Machine-learning estimates:

Calculations on Na4Ti2ZnCuO8 (P4/n) with ML-r2SCAN yield a bulk modulus of 93 GPa.